These calculated values have been blurred a little, so none is exact

{"formula": "wurtzite GaN", "sg": "P63mc", "case": "nearest-neighbour configuration of substitutional C on the N site and P occupying one N site", "xc": "approximate HSE06", "transition level above valence band (+3/+1) [eV]": 0.76}
{"formula": "baddeleyite-type HfO2", "case": "C replacing an O atom paired with substitutional Si on the Hf sublattice", "xc": "approximate HSE06", "binding energy in the neutral charge state [eV]": 1.82}
{"formula": "β-Si3N4", "case": "C on the Si sublattice immediately neighbouring C substituting for Si", "xc": "approximate HSE06", "binding energy (positive if they attract) (between neutral defects) [eV]": -0.08}
{"formula": "rutile GeO2", "case": "N_O substitutional defect and a single N atom replacing O side by side", "xc": "approximate HSE06", "remark": "the host may rearrange around N_O–N_O(+4); N_O(+5) can rearrange into a lower defect; N_O(+5) may not be converged; the host may rearrange around N_O(+5)", "binding energy for E_F pinned at the valence band's top [eV]": 0.97}
{"formula": "α-Al2O3", "case": "nearest-neighbor pair of an oxygen vacancy and a vacancy on the aluminum site", "xc": "approximate HSE06", "remark": "the host may rearrange around v_Al–v_O(+2); v_Al can rearrange into a lower defect", "binding energy for v_Al(0) + v_O(+2) → v_Al–v_O(+2) [eV]": 1.34}
{"formula": "4H-SiC", "case": "complex of one C atom in an interstitial position and As at a site normally held by Si at nearest-neighbour separation", "xc": "approximate HSE06", "complex binding energy, As_Si(+1) + C_i(+1) → As_Si–C_i(+2) [eV]": -0.71}
{"formula": "ZrSiO4", "case": "Al interstitial carrying total charge +3, zircon-type", "xc": "approximate HSE06", "energy barrier for diffusion (excluding formation) (along [0 0 1]) [eV]": 0.41}
{"formula": "hexagonal La2O3", "case": "complex of an Al_La substitution and substitutional nitrogen on the oxygen sublattice", "xc": "approximate HSE06", "remark": "the host may rearrange around Al_La–N_O(+7); Al_La–N_O(+7) may not be converged; the host may rearrange around N_O(+7); N_O(+7) may not be converged", "complex binding energy for total charge +7 [eV]": 1.43}
{"formula": "AlN", "sg": "P63mc", "case": "diffusing Br interstitials carrying total charge +1, wurtzite", "xc": "approximate HSE06", "remark": "In r2SCAN another form that isn't compact lies up to 0.2 eV below the one that the barrier counts from", "rate-limiting migration barrier (in all three dimensions) [eV]": 2}
{"formula": "hafnon, HfSiO4", "case": "B on Si's site next to La on Hf's site", "xc": "approximate HSE06", "location of ε(-1/-2) above the valence band edge [eV]": 1.91}
{"formula": "HfZrO4", "sg": "Pc", "case": "Ti-on-Hf substitution paired with Ga on the Hf sublattice at nearest-neighbour distance, an ordered alloy", "xc": "approximate HSE06", "pair binding energy at total charge -3 [eV]": -0.57}
{"formula": "diamond-cubic Ge", "sg": "Fd-3m", "case": "F interstitial paired with one C atom in place of a host Ge atom at nearest-neighbour distance", "xc": "approximate HSE06", "transition level for +1/-1 relative to the VBM [eV]": 0.54}
{"formula": "diamond cubic Si", "case": "Ge on Si's site next to interstitial F", "xc": "approximate HSE06", "association energy for Ge_Si(0) + F_i(+1) → Ge_Si–F_i(+1) [eV]": -0.02}
{"formula": "bulk hexagonal BN", "case": "Al_B substitutional defect next to one Mg atom in place of a host B atom", "xc": "approximate HSE06", "remark": "Al_B–Mg_B(0) has rearranged away from the named sites", "binding energy (positive if they attract) (between neutral defects) [eV]": 0.7}
{"formula": "monoclinic ZrO2", "sg": "P21/c", "case": "Al_Zr-Y_Zr pair", "xc": "approximate HSE06", "remark": "the host may rearrange around Al_Zr–Y_Zr(0)", "0/-2 level relative to the VBM [eV]": 1.65}
{"formula": "α-quartz SiO2", "case": "S on O's site next to a vacancy of Si", "xc": "approximate HSE06", "position of the +2/0 level above the VBM [eV]": 3.37}
{"formula": "tetragonal SrTiO3", "case": "Sc_Ti-V_Sr complex", "xc": "approximate HSE06", "remark": "sensitive to the host's soft mode; the perfect host can distort, which the reference lacks; the host may rearrange around Sc_Ti–v_Sr(0); the host may rearrange around v_Sr(0)", "E_B (neutral) [eV]": 0.31}
{"formula": "rutile SnO2", "case": "Ta in place of one Sn atom next to a vacant O site", "xc": "approximate HSE06", "energy of the +3/+1 transition below the conduction band bottom [eV]": 0.61}
{"formula": "zinc-blende GaP", "case": "complex of a N atom occupying a P site and a vacant P site", "xc": "approximate HSE06", "remark": "N_P–v_P can rearrange into a lower defect; v_P can rearrange into a lower defect", "binding energy at E_F = mid-gap [eV]": -0.07}
{"formula": "TiO2", "sg": "P42/mnm", "case": "Ta hopping via vacancies, rutile, on Ti's site, paired with a vacancy of Ti, charge -3", "xc": "approximate r2SCAN", "migration barrier (along [0 0 1]) [eV]": 2.28}
{"formula": "bulk 2H-WS2", "case": "substitutional molybdenum on the tungsten sublattice beside substitutional carbon on the sulfur sublattice", "xc": "approximate HSE06", "pair binding energy (C_S(0) + Mo_W(0) → C_S–Mo_W(0)) [eV]": 0.14}
{"formula": "Sc2O3", "sg": "Ia-3", "case": "C interstitial with charge +4, bixbyite", "xc": "approximate HSE06", "migration barrier (in all three dimensions) [eV]": 2.07}
{"formula": "fluorite CaF2", "case": "La at a Ca site paired with substitutional Y on the Ca sublattice", "xc": "approximate HSE06", "pair binding energy (La_Ca(+1) + Y_Ca(+1) → La_Ca–Y_Ca(+2)) [eV]": -0.56}
{"formula": "wurtzite BeO", "sg": "P63mc", "case": "empty Be lattice site directly beside a single O vacancy", "xc": "approximate HSE06", "remark": "v_Be–v_O(-4) is lower with its parts further apart; v_Be–v_O(-4) may not be converged", "complex binding energy, v_Be(-2) + v_O(-2) → v_Be–v_O(-4) [eV]": -1.77}